Machine-learning estimates for possibly hypothetical materials:

Crystal & Theory & Interface energy [J/m²] \\
\hline
AuCu3 on AlSb(001) & ML-r2SCAN & 0.61 \\
ScSe on AlP(001) & ML-r2SCAN & 0.25 \\
V2C on InP(110) & ML-r2SCAN & 1.20 \\
film of Ir on H-terminated diamond(110) & ML-r2SCAN & 1.98 \\
film of ZrGe$_{2}$ on In$_{2}$AsP(001) & ML-r2SCAN & -0.09 \\
film of Nb$_{3}$Ga on AlP(001) & ML-r2SCAN & 0.55 \\
NiSi2 on InGaP2(001) & ML-r2SCAN & 0.66 \\
TiFe2Ga on SiGe(001) & ML-r2SCAN & 0.80 \\
film of VRh$_{3}$ on CdSe(000$\bar{1}$) & ML-r2SCAN & 0.87 \\
film of NbGa$_{3}$ on AlSb(110) & ML-r2SCAN & 1.15 \\
Pd2As on AlGaN2(000-1) & ML-r2SCAN & 1.93 \\
V3Sb on AlN(10-10) & ML-r2SCAN & 2.37 \\
film of AuSn on ZnO(10$\bar{1}$0) & ML-r2SCAN & 0.88 \\
film of Nb$_{3}$Se$_{4}$ on Si(110) & ML-r2SCAN & 1.00 \\
film of Cu$_{2}$Sb on 4H-SiC(0001) & ML-r2SCAN & 1.66 \\
film of Pt$_{7}$Cu on AlN(10$\bar{1}$0) & ML-r2SCAN & 1.98 \\
film of Sc$_{3}$Si$_{5}$ on AlN(10$\bar{1}$0) & ML-r2SCAN & 1.39 \\
film of C$_{49}$-TiSi$_{2}$ on AlSb(001) & ML-r2SCAN & 1.19 \\
Pt2Te3 on AlAs(001) & ML-r2SCAN & 0.55 \\
film of Pt$_{5}$Ga$_{3}$ on AlGaSb$_{2}$(001) & ML-r2SCAN & -0.04 \\
film of TiIr$_{3}$ on Cd$_{2}$SeTe(110) & ML-r2SCAN & 1.20 \\
film of MoRh$_{3}$ on InP(100) & ML-r2SCAN & 0.03 \\
film of NiGa on AlN(0001) & ML-r2SCAN & 1.91 \\
Li on ZnS(110) & ML-r2SCAN & -4.40 \\